compound  symmetry  system  theory  remark  formation energy with the Fermi level at midgap [eV]
BaWO4  I41/a  interstitial W, in the growth that favours it most  ML-r2SCAN with HSE06 band edges  further charges may be stable  3.23